Surrogate-model predictions

CdTe [F-43m], migration of interstitial silicon, zinc-blende, charge +2
functional: ML-estimated r2SCAN
long-range migration barrier: 0.69 eV

TaN [P-6m2], Al_N-V_N pair, WC-type
functional: surrogate r2SCAN
migration barrier: 5.03 eV

Y2O3, S on interstitial sites [+2], bixbyite
functional: estimated r2SCAN
migration enthalpy: 1.6 eV

fcc Ni, Fe on Ni moving with a neighbouring V_Ni
functional: estimated r2SCAN
hopping barrier for long-range diffusion: 1.2 eV

Y3Al5O12 [Ia-3d], Ge migration by the interstitial mechanism, garnet, charge +4
functional: ML-estimated r2SCAN
hopping barrier for long-range diffusion: 1.39 eV

SiC [F-43m], As_i in the +2 charge state, 3C
functional: estimated r2SCAN
hopping barrier for long-range diffusion: 2.68 eV

anatase TiO2, Fe atom at an interstitial site [0]
functional: ML-estimated r2SCAN
migration enthalpy: 0.79 eV

zinc-blende ZnS, +3 state of Al interstitial
functional: ML-predicted r2SCAN
migration energy: 1.32 eV